Properties predicted by machine learning:

We ran ML-r2SCAN on a-Al2O3 with a Ti3Zr metal gate, with 2 O/nm² at the interface (remark: a learned potential made the glass; this method failed a lab check) and found that its effective work function is 3.7 eV.
When a-Al2O3 with a crystalline Ga3Sn metal gate is calculated with ML-r2SCAN (remark: a learned potential made the glass; this method failed a lab check), the effective work function is 4.1 eV.
When Zn3Mo on amorphous SiO2 is calculated with ML-r2SCAN (remark: a learned potential made the glass; this method failed a lab check), the effective work function is 4.0 eV.
We ran ML-r2SCAN on a-SiO2 with a Zn3Nb metal gate (remark: a learned potential made the glass; this method failed a lab check) and found that its effective work function is 4.0 eV.
We ran ML-r2SCAN on a-Al2O3 with a TiSi metal gate, with 4.5 O/nm² at the interface (remark: a learned potential made the glass; this method failed a lab check) and found that its effective work function is 4.2 eV.
We ran ML-r2SCAN on CoTe on amorphous ZrO2 (remark: a learned potential made the glass; this method failed a lab check) and found that its effective work function is 4.5 eV.
We ran ML-r2SCAN on NbOs on amorphous SiO2 (remark: a learned potential made the glass; this method failed a lab check) and found that its effective work function is 4.0 eV.
When Be3Zr on amorphous Al2O3 is calculated with ML-r2SCAN (remark: a learned potential made the glass; this method failed a lab check), the effective work function is 3.7 eV.